Surrogate-model predictions

surrogate HSE06 predicts that Pd migration by the interstitial mechanism in ZnS in F-43m (zinc-blende, charge +2) has a migration barrier of 0.79 eV.